Estimates from a network trained on simulations for possibly hypothetical materials (not first-principles results):

Sc$_{2}$OsRh in Fm$\bar{3}$m, (210) surface
functional: ML-DFT-r2SCAN
surface energy γ: 2.33 J/m²

PbGaO$_{4}$ in P2$_{1}$/c
functional: ML-r2SCAN+U
valence-band hole effective mass: 3.23 m_e

gallium phosphide–Zn$_{0.5625}$Cd$_{0.1875}$Mg$_{0.25}$S$_{0.625}$Se$_{0.375}$ heterointerface, coherently strained to (001)-oriented AlAs
functional: ML-HSE06+SOC
remark: this method failed a lab check
band offset CBM(Zn$_{0.5625}$Cd$_{0.1875}$Mg$_{0.25}$S$_{0.625}$Se$_{0.375}$) − CBM(GaP): 0.01 eV

AgTaMo2S6 in Cmcm
functional: ML-DFT-r2SCAN
ε(0): 13.0

P63mc AlN(11-20) on R-3m RbHoSe2(10-14)
functional: ML-r2SCAN+rVV10 with HSE06 band edges
remark: 4f levels left out
band offset VBM(AlN) − VBM(RbHoSe$_{2}$): -1.33 eV

hafnium(0001) on indium oxide (110) (bixbyite type)
functional: ML-r2SCAN+rVV10 with HSE06 band edges
electron Schottky barrier: -0.54 eV

Al$_{0.8125}$In$_{0.1875}$Sb–Al$_{0.6875}$In$_{0.3125}$As heterointerface, coherently strained to (001)-oriented GaSb
functional: ML-HSE06+SOC
remark: this method failed a lab check
band offset CBM(In$_{0.3125}$Al$_{0.6875}$As) − CBM(In$_{0.1875}$Al$_{0.8125}$Sb): -0.56 eV

LiZnGaAs$_{2}$ in I2$_{1}$2$_{1}$2$_{1}$, (012) surface
functional: an ML model of the study of adsorption in HSE06+D4 (starting from r2SCAN+rVV10's structures)
ΔE_S* (HSE06+D4): -0.45 eV